Estimated by a model fitted to DFT

At the ML-estimated hybrid DFT (HSE06) level, Cr on C's site next to interstitial Mn in 4H-SiC (P63mc) shows a binding energy of the complex for neutral defects (energy released on pairing) of 1.06 eV.
According to ML-hybrid DFT (HSE06), a pair made of Fe substituting for Hf and Sc substituting for Hf in hafnium dioxide (HfO2) (Pca2_1, orthorhombic) has a binding energy of the complex for Fe_Hf^{+} + Sc_Hf^{-} → (Fe_Hf–Sc_Hf)^{0} (energy released on pairing) of 0.3 eV.
According to estimated hybrid DFT (HSE06), a pair made of Mg substituting for Al and P substituting for O in α-aluminium oxide (R-3c, rhombohedral) has a binding energy of the complex for Mg_Al^{-} + P_O^{2+} → (Mg_Al–P_O)^{+} (energy released on pairing) of 1.21 eV.
According to ML-predicted hybrid DFT (HSE06), a pair made of Cd substituting for Ga and a Ga-on-O antisite defect in beta-gallia has a binding energy of the complex for E_F = E_v + E_g/2 (energy released on pairing) of 1.86 eV.
According to estimated hybrid DFT (HSE06), In on Ga's site next to Ti on Ga's site in wurtzite GaN (P63mc) has a binding energy of the complex for In_Ga^{0} + Ti_Ga^{0} → (In_Ga–Ti_Ga)^{0} (energy released on pairing) of 0.05 eV.